At the ML-HSE06+SOC level, the AlGaAs (Al content 18.75%)/InAlP (In content 12.5%) heterojunction on GaAs(001) (remark: this method failed a lab check) shows an electron barrier from the first layer into the second of -0.33 eV.
According to ML-HSE06+SOC, In0.6875Ga0.3125As/In0.5625Al0.4375P on GaAs(001) (remark: this method failed a lab check) has an electron barrier from the first layer into the second of 0.74 eV.
At the ML-HSE06+SOC level, the GaAsSb (Sb content 62.5%)/GaAsSb (Sb content 93.75%) heterojunction on In<sub>0.375</sub>Al<sub>0.625</sub>As(001) (remark: this method failed a lab check) shows an electron barrier from the first layer into the second of 0.22 eV.
At the ML-HSE06+SOC level, the In<sub>0.125</sub>Al<sub>0.375</sub>Ga<sub>0.5</sub>As<sub>0.625</sub>P<sub>0.375</sub>/In<sub>0.3125</sub>Al<sub>0.5625</sub>Ga<sub>0.125</sub>As<sub>0.3125</sub>P<sub>0.6875</sub> heterojunction on GaAs(001) (remark: this method failed a lab check) shows an electron barrier from the first layer into the second of -0.15 eV.
According to ML-HSE06+SOC, ZnS0.1875Se0.4375Te0.375/Al0.1875Ga0.8125As on Ge(110) (remark: this method failed a lab check) has an electron barrier from the first layer into the second of -0.11 eV.
At the ML-HSE06+SOC level, the MgTe/Hg<sub>0.5</sub>Zn<sub>0.25</sub>Mg<sub>0.25</sub>Te heterojunction on CdS<sub>0.1875</sub>Te<sub>0.8125</sub>(001) (remark: this method failed a lab check) shows an electron barrier from the first layer into the second of -1.29 eV.
At the ML-HSE06+SOC level, the InAlP (In content 87.5%)/In<sub>0.75</sub>Al<sub>0.0625</sub>Ga<sub>0.1875</sub>P heterojunction on InP(001) (remark: this method failed a lab check) shows an electron barrier from the first layer into the second of -0.04 eV.
At the ML-HSE06+SOC level, the GaAsSb (Sb content 43.75%)/GaP heterojunction on GaAs(001) (remark: this method failed a lab check) shows an electron barrier from the first layer into the second of -0.12 eV.
At the ML-HSE06+SOC level, In0.1875Ga0.8125N/In0.375Al0.1875Ga0.4375N on CdO(10−10) (remark: this method failed a lab check) shows an electron barrier from the first layer into the second of -0.07 eV.
At the ML-HSE06+SOC level, the AlGaAs (Al content 6.25%)/GaPSb (Sb content 6.25%) heterojunction on GaAs(001) (remark: this method failed a lab check) shows an electron barrier from the first layer into the second of 0.04 eV.
At the ML-HSE06+SOC level, the AlAsSb (Sb content 62.5%)/In<sub>0.625</sub>Al<sub>0.1875</sub>Ga<sub>0.1875</sub>As heterojunction on GaAs(001) (remark: this method failed a lab check) shows an electron barrier from the first layer into the second of -0.29 eV.
At the ML-HSE06+SOC level, In0.125Ga0.875As/Hg0.3125Zn0.0625Cd0.625S on In0.75Al0.25As(001) (remark: this method failed a lab check) shows an electron barrier from the first layer into the second of -0.21 eV.
According to ML-HSE06+SOC, the ZnTe/AlGaSb (Al content 37.5%) heterojunction on GaSb(001) (remark: this method failed a lab check) has an electron barrier from the first layer into the second of -0.28 eV.
At the ML-HSE06+SOC level, Si0.65625Ge0.34375/Si0.28125Ge0.71875 on Si(001) (remark: this method failed a lab check) shows an electron barrier from the first layer into the second of 0.15 eV.
At the ML-HSE06+SOC level, GaSb/In0.75Al0.25As0.75P0.25 on GaSb(001) (remark: this method failed a lab check) shows an electron barrier from the first layer into the second of -0.48 eV.
At the ML-HSE06+SOC level, Si0.09375Ge0.90625/AlAs0.125Sb0.875 on GaAs(110) (remark: this method failed a lab check) shows an electron barrier from the first layer into the second of -0.25 eV.